Estimates, from a fitted model

For each compound: ML-estimated band gap [eV]; ML-estimated thermal conductivity [W/(m K)]; ML-estimated bulk modulus [GPa]; ML-estimated average atomic volume [Å³]
PbTe0.82Se0.18 | 0.24, 1.4, 43.2, 32.4
Cs2ZnSe8 | 1.90, 0.47, 14.4, 32.4
K6Al9Ni2Ag3S20 | 2.35, 1.1, 32.0, 23.8
NiS5Te2 | 1.29, 2.0, 23.4, 23.0
TaClNF | 2.61, 3.8, 41.8, 18.27
K2SnI0.06Cl5.94 | 3.98, 0.9, 13.4, 28.0
LiLaSe2 | 2.56, 1.7, 44.3, 25.0
Bi0.01Hg0.99Cl | 3.36, 0.53, 17.9, 27.4
BBiW2O9 (Pnma) | 3.21, 1.8, 74, 13.12
BaRu0.87Cr0.13O3 | 0.36, 1.6, 123, 13.70
C7.2Ge1.8H6NO | 2.43, 2.4, 12.5, 11.61
Gd1.8Eu0.2Ti2O7 (Fd-3m) | 3.65, 1.8, 200, 11.99
Ba2AlVO6 | 2.83, 3.2, 112, 13.72
Ba0.96Sr0.04BrF | 6.85, 1.3, 42.5, 25.2
LiMnC3N3 | 3.02, 4.0, 32.3, 13.52
Cs6Na3Al3Ge2I22 | 2.58, 0.26, 10.9, 43.3